The following values are all machine-learning estimates of the named functional's results, rather than calculations or measurements. Some random noise has been added.

Result for a single Ta interstitial at the junction of FeCo2Si (Heusler type) and Si(110) (remark: an idealized interface), surrogate r2SCAN level, bulk-to-interface transfer energy (dopant energy at the best interface site minus that in the semiconductor): -2.7 eV.
System: zinc-blende GaSb with one Au atom in place of a host Ga atom sitting right next to C at an interstitial site; functional: surrogate HSE06; binding energy (drop in energy from two distant neutral defects to one neutral pair): 1.2 eV.
The surrogate r2SCAN work of adhesion (energy per area to part the interface into relaxed surfaces, leaving the impurity where the energy is lower) for Ir(001)/Na2O(111) (antifluorite structure) with F impurities at 6.7e14 cm⁻² between film and substrate (remark: not checked against measurements) is about 1.0 J/m2.
The short answer is that the surrogate HSE06 complex binding energy (sum of the two neutral formation energies minus that of the neutral pair) for the first-neighbour pair formed by the Re-on-Si substitution and a single H interstitial in SiGe, ordered as zinc blende (the real alloy is random) is about 1.98 eV.
For a system consisting of B at an interstitial site at the interface of Si(001) with an overlayer of Ni3Sb (remark: an idealized interface), the surrogate r2SCAN segregation energy (energy change on moving the dopant from inside the semiconductor to its most stable interface site) is about -3.5 eV.
The surrogate HSE06 binding energy (separated minus paired, all defects neutral) for the first-neighbour pair formed by Re substituting for Ge and the Pt interstitial in germanium is 1.5 eV.
For the segregation energy (energy change on moving the dopant from inside the semiconductor to its most stable interface site) of NbIr on Si(001) with an interstitial Pd atom at the interface (remark: an idealized interface), surrogate r2SCAN yields about -1.7 eV.
Result for F at an interstitial site and a single Zr interstitial side by side in zinc-blende CdTe, surrogate HSE06 level, neutral-pair binding energy (positive when the pair is more stable than its separate neutral parts): 2.4 eV.
For an extra N atom between lattice sites located at the Si(111)/ScNiSi (relaxed from COD 1523283) boundary (remark: an idealized interface), the energy of segregation (dopant at the optimal interface site minus dopant in the semiconductor) expected from surrogate r2SCAN is -2.2 eV.
In the surrogate HSE06 description of substitutional Bi on the O site and one Na atom in an interstitial position on neighbouring sites in HfO2 (P21/c), the neutral complex binding energy is 2.4 eV.
With surrogate HSE06, the pair dissociation energy (energy needed to split the neutral pair into isolated neutral defects) for the first-neighbour pair formed by an interstitial F atom and the Nb_i defect in rock-salt MgO is 5.9 eV.
Question: For germanium containing an extra Cr atom between lattice sites attached to the dopant-decorated vacancy Be2V, what is the neutral-interstitial binding energy in surrogate HSE06? Answer: 2.21 eV.
The short answer is that the surrogate HSE06 neutral complex binding energy for a pair of adjacent defects in wurtzite BeO comprising one Si atom in place of a host O atom and a single B atom replacing Be is 3.7 eV.
Within surrogate HSE06, the neutral complex binding energy for the nearest-neighbour configuration of substitutional Ag on the Ge site and Ni substituting for Si in SiGe, ordered as zinc blende (the real alloy is random) comes to 0.64 eV.
The table lists the surrogate HSE06 defect binding energy (pair and separate parts all uncharged, positive means bound) for the Ni_i defect adjacent to O at an interstitial site in Ge as 0.72 eV.
